According to ML-r2SCAN, HfRh<sub>3</sub>/SiGe (110) has an interface energy of -0.6 J/m².

According to ML-r2SCAN, an AsO<sub>2</sub>(110) slab in C2/m, No. 12 (from the bulk band edges) has an ionization potential of 7.0 eV.

According to ML-r2SCAN+rVV10, amorphous Si–Te–Se (15 at.% Si, 74 at.% Te and 11 at.% Se) (remark: a learned potential made the glass) has a Young's modulus of 17 GPa.

At the ML-r2SCAN level, amorphous Co–Hf–Cu–P (10 at.% Co, 7 at.% Hf, 4 at.% Cu and 79 at.% P) (remark: a learned potential made the glass) shows a density of 4.7 g/cm³.

According to ML-r2SCAN+rVV10, Li<sub>2</sub>Al<sub>2</sub>SeS<sub>3</sub> in C2, No. 5 (temperature: 300) has a mean lattice thermal conductivity with one isotope of each element at 300 K by the Boltzmann equation in r2SCAN of 13 W/(m K).

At the ML-r2SCAN level, a Sc<sub>2</sub>NiGe<sub>6</sub>(100) slab in Cmce, No. 64 shows a surface energy of 1.3 J/m².

At the ML-HSE06 level, HfH16RhC6O4F14 in C2/m shows a predicted band gap of 2.9 eV.

According to ML-HSE06, cubic Rb2LiSbCl6 in #225 has a predicted band gap of 3.7 eV.

At the ML-r2SCAN+rVV10 level, amorphous aluminum silicon hafnium oxide (Si/(Al+Si+Hf) = 0.21, Hf/(Al+Si+Hf) = 0.18) (remark: a learned potential made the glass) shows a Young's modulus of 131 GPa.

According to ML-r2SCAN, KInH<sub>4</sub> in Pnma, No. 62 has a bulk modulus of 11 GPa.

At the ML-r2SCAN level, a neutral vacant calcium site (Va<sub>Ca</sub>) in Ca<sub>5</sub>Sb<sub>2</sub>Te<sub>2</sub> in Cmce, No. 64 (μ_Ca at the Ca-rich limit) shows a defect formation energy of 2.7 eV.

At the ML-r2SCAN+rVV10 with HSE06 band edges level, the Y<sub>2</sub>GeO<sub>5</sub> (20-1)/CaCrO<sub>4</sub> (100) interface shows a valence offset (film less substrate) of 0.8 eV.

According to ML-r2SCAN+U, B<sub>3</sub>CoAl<sub>2</sub>O<sub>9</sub> in P-3m1, No. 164 has a hole mass of 4 m_e.

At the ML-r2SCAN level, a SrLa<sub>2</sub>Ag<sub>2</sub>(201) slab in P4/mbm, No. 127 shows a work function of 2.9 eV.

According to ML-r2SCAN, amorphous aluminum germanium silicon oxide (Ge/(Al+Ge+Si) = 0.21, Si/(Al+Ge+Si) = 0.17) (remark: a learned potential made the glass) has a static dielectric constant of 8.

According to ML-r2SCAN+rVV10, amorphous hafnium aluminum silicon oxide (Al/(Hf+Al+Si) = 0.38, Si/(Hf+Al+Si) = 0.12) (remark: a learned potential made the glass) has a density of 6.6 g/cm³.

At the ML-r2SCAN level, CsY<sub>6</sub>Au<sub>14</sub> in P4/mmm, No. 123 shows an energy of formation of -0.8 eV per atom.

At the ML-DD-RSH-CAM level, Te vacancy in Ag2CdTiTe2Se2 in C2 (remark: further charges may be stable) shows a transition level above valence band (0/-1) of 1.3 eV.

According to ML-r2SCAN, BaV<sub>2</sub>O<sub>6</sub> in C2/m, No. 12 (remark: without LO-TO splitting) has a top optical phonon of 961 cm⁻¹.

According to ML-r2SCAN, Ca<sub>2</sub>LaMoO<sub>5</sub>N in Cmc2<sub>1</sub>, No. 36 has an electronic permittivity of 3.8.

According to ML-r2SCAN, Li2FeIrPt6 in P1 has a plasma energy in r2SCAN of 3.1 eV.

According to ML-r2SCAN with HSE06's shift, amorphous Ga–As–Te (29 at.% Ga, 24 at.% As and 47 at.% Te) (remark: a learned potential made the glass; this method failed a lab check) has a predicted Tauc gap of 0.9 eV.

According to ML-HSE06 with spin–orbit coupling, an AlAs<sub>0.0625</sub>P<sub>0.1875</sub>Sb<sub>0.75</sub>/In<sub>0.1875</sub>Al<sub>0.8125</sub>As<sub>0.375</sub>Sb<sub>0.625</sub> heterostructure, strained to GaSb (110) (remark: this method failed a lab check) has an electron barrier from the first layer into the second of 0.1 eV.

According to ML-r2SCAN, Mg11Sn2N10 in P2/m has a static permittivity of 18.